Machine-learning estimates, not calculations

formula; symmetry; system; method; remark; result
Hf0.5Zr0.5O2 in hafnia's polar orthorhombic form, with Hf and Zr in alternate (001) planes; -; Ga on Hf's site next to interstitial Mn; ML-HSE06; shallow levels aren't counted; E_C − ε(+4/+3) 4.75 eV
corundum (Al2O3); -; N atom occupying an O site beside Ga on the Al site; ML-HSE06; shallow levels aren't counted; E_C − ε(0/-1) 5.27 eV
zinc-blende GaAs; F-43m; Mg_Ga-Mg_Ga pair; ML-estimated HSE06; shallow levels aren't counted; CBM-referenced depth of ε(-1/-2) 1.08 eV
wurtzite GaN; P63mc; Lu on Ga's site next to Mo on Ga's site; estimated HSE06; shallow levels aren't counted; ε(+3/+2) measured down from the conduction band edge 2.4 eV
monoclinic ZrO2; P21/c; nearest-neighbour pair of O at an interstitial site and Se substituting for O; ML-HSE06; shallow levels aren't counted; transition level below conduction band (0/-2) 2.42 eV
crystalline InGaZnO4, with Ga and Zn ordered in rows; -; Ti substituting for In immediately neighbouring Mn on the In sublattice; surrogate HSE06; shallow levels aren't counted; CBM-referenced depth of ε(+2/+1) 2.41 eV
polar orthorhombic HfO2; -; complex of substitutional sulfur on the oxygen sublattice and interstitial nickel; surrogate HSE06; shallow levels aren't counted; transition level below conduction band (+2/+1) 3.52 eV
zinc-blende InP; F-43m; nearest-neighbour configuration of Na at a site normally held by In and Mg at a site normally held by In; ML-predicted HSE06; shallow levels aren't counted; transition level below conduction band (0/-1) 1.2 eV
silicon; -; substitutional Ag on the Si site with Te on the Si sublattice as its nearest neighbour; estimated HSE06; shallow levels aren't counted; CBM-referenced depth of ε(0/-1) 0.23 eV
cuprite Cu2O; -; Ga in place of one Cu atom paired with substitutional S on the O sublattice; surrogate HSE06; shallow levels aren't counted; E_C − ε(+2/+1) 1.41 eV
4H-SiC; -; substitutional tin on the carbon sublattice next to a lithium atom at an interstitial site; estimated HSE06; shallow levels aren't counted; E_C − ε(+1/-1) 0.1 eV
Si2N2O; Cmc21; first-neighbour pair formed by a single Y atom replacing Si and substitutional Nb on the Si site; ML-predicted HSE06; shallow levels aren't counted; depth of the -1/-2 level below the CBM 1.63 eV
wurtzite AlN; -; P_Al-Si_Al pair; ML-predicted HSE06; shallow levels aren't counted; +3/+1 transition level relative to the CBM (downward) 2.42 eV